README: all listed values are machine-learned estimates of what the stated method would give and should not be cited as calculations or measurements. Some random noise has been added.

Evaluating the neutral-pair binding energy for one Pd atom in an interstitial position next to the Co interstitial in AlAs (F-43m) with ML-HSE06 gives 0.9 eV.
Turning to the ScNiGa2/Si(001) interface with a single O interstitial (remark: an idealized interface), the ML-r2SCAN segregation energy (minimum dopant energy over interface sites minus its energy within the semiconductor) amounts to about -0.3 eV.
The entry for one Bi atom in place of a host O atom and an interstitial Hf atom in adjacent positions in the bixbyite In2O3 lattice records the ML-HSE06 neutral-pair binding energy (positive when the pair is more stable than its separate neutral parts) as 0.73 eV.
The interface segregation energy for an extra Cu atom between lattice sites at the interface that Si(111) forms with ErS (remark: an idealized interface), according to ML-r2SCAN, is -2.0 eV.
